Surrogate-model predictions

## Mo (110) deposited on δ-MoN-type MoN (10−10)
ML-r²SCAN+rVV10 results
remark: this method has passed no lab check, and failed one on pairs that react
ideal work of separation: 4 J/m^2

## monoclinic HfO$_2$ (10-1) with an orthorhombic YSi (001) overlayer
ML-r²SCAN+rVV10 results
remark: this method failed a lab check: work of separation
ideal work of separation: 1.6 J/m^2

## Al$_3$Sc (111) deposited on TiSi$_2$ (001) (C54 type)
ML-r²SCAN+rVV10 results
remark: this method has passed no lab check, and failed one on pairs that react
ideal work of separation: 2.9 J/m^2

## hexagonal MoS$_2$ (0001) with a rock-salt HoS (100) overlayer
ML-r²SCAN+rVV10 results
remark: this method failed a lab check: work of separation
ideal work of separation: 0.9 J/m^2